Estimated by a model fitted to DFT

Manganese on the aluminum site next to a tin atom occupying an aluminum site in corundum (Al2O3) was studied in ML-HSE06 (remark: shallow levels aren't counted), where its -2/-3 thermodynamic level (from VBM) equals 7.72 eV.

The Cl_i-H_i complex in wurtzite AlN (P63mc) was studied in surrogate HSE06 (remark: shallow levels aren't counted), where its transition level above valence band (+2/0) equals 2.32 eV.

A complex of Al in place of one Si atom and F replacing a C atom in 4H-SiC was studied in ML-HSE06 (remark: shallow levels aren't counted), where its (+2/0) level measured from the valence band maximum equals 1.56 eV.

The Ti_Ga-Be_i pair in zinc-blende GaAs was studied in estimated HSE06 (remark: shallow levels aren't counted), where its +2/0 thermodynamic level (from VBM) equals 0.94 eV.

Si occupying one O site with Sc substituting for Hf as its nearest neighbour in monoclinic HfO2 was studied in ML-HSE06 (remark: shallow levels aren't counted), where its ε(+1/-1) − E_V equals 3.27 eV.

The 1NN complex of the Cr_i defect with a single Ti atom replacing C in diamond (C) was studied in ML-HSE06 (remark: shallow levels aren't counted), where its transition level above valence band (+2/+1) equals 1.65 eV.

The Lu_Zn-H_i complex in wurtzite ZnO (P63mc) was studied in estimated HSE06 (remark: shallow levels aren't counted), where its energy of the +2/0 transition above the valence band top equals 2.45 eV.

Within surrogate HSE06, rhenium substituting for tungsten paired with a vacant tungsten site in 2H-WS2 (P63/mmc) (remark: shallow levels aren't counted) is found to have a transition level above valence band (-1/-2) of 0.98 eV.

Within estimated HSE06, the 1NN complex of In at a site normally held by B with substitutional Cd on the B site in BN (F-43m) (remark: shallow levels aren't counted) is found to have a position of the 0/-1 level above the VBM of 1.65 eV.

The Sn-on-Ga substitution as a nearest neighbour of the K-on-Ga substitution in wurtzite GaN was studied in ML-HSE06 (remark: shallow levels aren't counted), where its +1/0 level, VBM-referenced equals 0.77 eV.

Interstitial N beside interstitial Cu in diamond cubic Si (Fd-3m) was studied in estimated HSE06 (remark: shallow levels aren't counted), where its location of ε(+1/0) above the valence band edge equals 0.14 eV.

The Mg_In-Mn_In pair in CuAu-I ordered InGaAs2 (an ordered alloy) was studied in surrogate HSE06 (remark: shallow levels aren't counted), where its -1/-2 thermodynamic level (from VBM) equals 0.46 eV.

Substitutional Si on the Zr site directly beside the Zn-on-Zr substitution in monoclinic ZrO2 was studied in estimated HSE06 (remark: shallow levels aren't counted), where its transition level above valence band (0/-2) equals 1.36 eV.

Within ML-predicted HSE06, a nearest-neighbor pair of oxygen at a gallium site and nitrogen on the oxygen site in beta-Ga2O3 (C2/m) (remark: shallow levels aren't counted) is found to have a transition level for +4/+3 relative to the VBM of 0.71 eV.

Within ML-predicted HSE06, Mg at a site normally held by Si adjacent to Re on the Si sublattice in α-quartz SiO2 (P3221) (remark: shallow levels aren't counted) is found to have a thermodynamic +1/0 level above the valence band of 2.1 eV.